Properties predicted by machine learning for possibly hypothetical materials (not calculations)

We ran ML-r2SCAN+rVV10 with HSE06 band edges on the ZnAl$_{2}$Te$_{4}$(100)/IrP$_{3}$(110) interface and found that its valence-band offset (ZnAl$_{2}$Te$_{4}$ minus IrP$_{3}$) is -1.21 eV.
When the Zr$_{3}$GeO$_{8}$(001)/hexagonal MoS$_{2}$(0001) interface is calculated with ML-r2SCAN+rVV10 with HSE06 band edges, the valence-band offset (Zr$_{3}$GeO$_{8}$ minus MoS$_{2}$) is -3.00 eV.
When the tetragonal BaTiO$_{3}$(110)/NiF$_{2}$(100) interface is calculated with ML-r2SCAN+rVV10 with HSE06 band edges, the valence-band offset (BaTiO$_{3}$ minus NiF$_{2}$) is 0.92 eV.
When the BaF$_{2}$(110)/rhombohedral LaAlO$_{3}$(10-14) interface is calculated with ML-r2SCAN+rVV10 with HSE06 band edges, the valence-band offset (BaF$_{2}$ minus LaAlO$_{3}$) is -2.89 eV.
We ran ML-r2SCAN+rVV10 with HSE06 band edges on P-4m2 Ga2AsP(100) [zincblende (110)] on P41212 MgAs4(100), fit 2 and found that its valence-band offset (Ga$_{2}$AsP minus MgAs$_{4}$) is -0.20 eV.
When the Ba$_{3}$SiO$_{5}$(112)/Mg$_{2}$Ge(111) interface is calculated with ML-r2SCAN+rVV10 with HSE06 band edges, the valence-band offset (Ba$_{3}$SiO$_{5}$ minus Mg$_{2}$Ge) is -2.76 eV.
We ran ML-r2SCAN+rVV10 with HSE06 band edges on the ZnCl$_{2}$(100)/t-HfO$_{2}$(101) interface and found that its valence-band offset (ZnCl$_{2}$ minus HfO$_{2}$) is 0.19 eV.
We ran ML-r2SCAN+rVV10 with HSE06 band edges on Fm-3m RbF(100) on F-43m ScNiSb(110) and found that its valence-band offset (RbF minus ScNiSb) is -6.47 eV.
When the Nd$_{2}$O$_{3}$(01-11)/InP(110) interface is calculated with ML-r2SCAN+rVV10 with HSE06 band edges (remark: 4f levels left out), the valence-band offset (Nd$_{2}$O$_{3}$ minus InP) is -2.04 eV.
When Fm-3m NaF(100) on R-3m Ba2NF(10-14) is calculated with ML-r2SCAN+rVV10 with HSE06 band edges, the valence-band offset (NaF minus Ba$_{2}$NF) is -5.58 eV.
We ran ML-r2SCAN+rVV10 with HSE06 band edges on P42/nmc HfO2(001) on Cmc21 Zn2PN3(100) and found that its valence-band offset (HfO$_{2}$ minus Zn$_{2}$PN$_{3}$) is -2.06 eV.
We ran ML-r2SCAN+rVV10 with HSE06 band edges on the NaCl(110)/BaSe(100) interface and found that its valence-band offset (NaCl minus BaSe) is -2.71 eV.
When Pm-3m KZnF3(100) on Fm-3m NaCl(100), fit 2 is calculated with ML-r2SCAN+rVV10 with HSE06 band edges, the valence-band offset (KZnF$_{3}$ minus NaCl) is -0.80 eV.
We ran ML-r2SCAN+rVV10 with HSE06 band edges on the BAs(110)/CuCl(100) interface and found that its valence-band offset (BAs minus CuCl) is 0.57 eV.
We ran ML-r2SCAN+rVV10 with HSE06 band edges on F-43m InSb(100) on P-4m2 InGaP2(100) [zincblende (110)] and found that its valence-band offset (InSb minus InGaP$_{2}$) is 0.66 eV.
When Ia-3 In2O3(100) on P63/mmc BN(0001) is calculated with ML-r2SCAN+rVV10 with HSE06 band edges, the valence-band offset (In$_{2}$O$_{3}$ minus BN) is -0.80 eV.
When Fm-3m SrO(100) on Pnma GeSe(100) is calculated with ML-r2SCAN+rVV10 with HSE06 band edges, the valence-band offset (SrO minus GeSe) is -1.92 eV.
We ran ML-r2SCAN+rVV10 with HSE06 band edges on the rhombohedral InSe(0001)/Hf$_{2}$N$_{2}$S(0001) interface and found that its valence-band offset (InSe minus Hf$_{2}$N$_{2}$S) is 0.07 eV.
When the CaSO$_{4}$(100)/BaO(100) interface is calculated with ML-r2SCAN+rVV10 with HSE06 band edges, the valence-band offset (CaSO$_{4}$ minus BaO) is -3.93 eV.
We ran ML-r2SCAN+rVV10 with HSE06 band edges on the SnO$_{2}$(100)/Cu$_{2}$GeSe$_{3}$(010) interface and found that its valence-band offset (SnO$_{2}$ minus Cu$_{2}$GeSe$_{3}$) is -2.90 eV.
When P31c Si3N4(10-10) on Pnnm FeAs2(101) is calculated with ML-r2SCAN+rVV10 with HSE06 band edges, the valence-band offset (Si$_{3}$N$_{4}$ minus FeAs$_{2}$) is -1.32 eV.
When the Ca$_{3}$Ti$_{2}$O$_{7}$(100)/4H SiC(0001)A interface, fit 2 is calculated with ML-r2SCAN+rVV10 with HSE06 band edges, the valence-band offset (Ca$_{3}$Ti$_{2}$O$_{7}$ minus SiC) is -2.65 eV.
We ran ML-r2SCAN+rVV10 with HSE06 band edges on P63/mmc WS2(0001) on P21/c Bi2O3(10-1) and found that its valence-band offset (WS$_{2}$ minus Bi$_{2}$O$_{3}$) is 0.22 eV.
We ran ML-r2SCAN+rVV10 with HSE06 band edges on P-43m Cu3NbS4(110) on Amm2 BaTiO3(010) and found that its valence-band offset (Cu$_{3}$NbS$_{4}$ minus BaTiO$_{3}$) is 2.09 eV.